Neural-network predictions for possibly hypothetical materials.

ML-r2SCAN predicts that Hf₂LiRh₅P (space group Pmmn) has a heat of formation of -0.92 eV atom⁻¹. ML-r2SCAN gives Sr₂PtGa₂ (space group C2/m) a plasma frequency ω_p of 3.11 eV. ML-r2SCAN predicts that Fe3Cu4 (space group Ia-3d) has a rigidity modulus of 59 GPa. ML-r2SCAN+rVV10 gives Cu₂NOF₅ (space group Cc) a B_0 of 45.6 GPa. ML-HSE06 predicts that RaInH₅ (space group Pnma) has an estimated E_g of 3.79 eV. ML-r2SCAN+rVV10 gives a tetragonal IrO₂(110)/tetragonal ZnSb₂O₆(100) junction (remark: this method failed a lab check) an ideal work of separation of 2.01 J m⁻². ML-r2SCAN+rVV10 gives Ga2Al3SeI9 (space group I213) a rigidity modulus of 4.75 GPa. ML-r2SCAN+rVV10 gives HgCdAsI(001) (space group Pmma) an IP of 5.70 eV. ML-r2SCAN+U gives ZrV(PO₄)₂ (space group C2/m) an effective mass of a hole (m*_h) of 31.8 m0. ML-DD-RSH-CAM predicts that a Li dopant on a Sr site (LiSr) in Sr₇Hf(BO₃)₆ (space group R-3) (remark: further charges may be stable) has a (0/-) acceptor level above the valence band of 2.57 eV. ML-r2SCAN+rVV10 predicts that Tl₃Ge₃S₅ (space group R3m) has an electron effective mass of 0.92 m0. ML-r2SCAN gives the a-SiO₂/a-HfO₂ interface with Bi–Ta oxide interlayer (cation ratio 50:50) (remark: a learned potential made the glass; this method failed a lab check; the HfO2 is largely crystalline) a change in threshold voltage of -0.465 V.